Output of a DFT surrogate for materials that may not exist

## amorphous B94Hf6 oxide
ML-r2SCAN+rVV10 results
remark: a learned potential made the glass
modulus of elasticity: 37.1 GPa

## Y10Zn30Ag3Ir6Pt4 (#8)
ML-DFT (r2SCAN) results
bare plasma frequency ωpl: 2.93 eV

## Nb3TeCl7 in bilayer form
ML-r2SCAN+rVV10 results
remark: this method failed a lab check
separation energy per unit area: 0.235 J/m^2

## Ca3Mg9Zr4S20 (P63mc)
ML-r2SCAN+rVV10 results
static dielectric constant: 18.6

## Cd7Ga3Sb3S7 (#25), carriers: holes
ML-HSE06 with spin-orbit coupling where it matters, averaged at 300 K, over all directions results
average effective mass of holes with the HSE06 hybrid functional: 0.270 mₑ

## Mo4Co3Sb4 (Pm)
ML-DFT (r2SCAN) results
bare plasma frequency ωpl: 1.74 eV

## amorphous Si65Pd19Li11P5 oxide
ML-DFT (r2SCAN) results
remark: a learned potential made the glass
static dielectric constant: 5.55

## SrNi gate electrode on a-Al2O3
ML-DFT (r2SCAN) results
remark: a learned potential made the glass; this method failed a lab check
eWF: 3.28 eV